Estimates for ideal, clean interfaces

| crystal | method | W_sep [J m-2] |
|---|---|---|
| P6422 TaSi2(0001) on P-3m1 Ni2In3(01-11) | ML-predicted r²SCAN+rVV10 | 2.6 |
| Zr₃Ge(100)/Mo₂B(101) junction | ML-predicted r²SCAN+rVV10 | 4.4 |